Approximate values from a learned model for materials that may not exist (not simulated directly).

- Nb2 O15 V4 (space group R3): ML-r2SCAN average ħω_LO 83 meV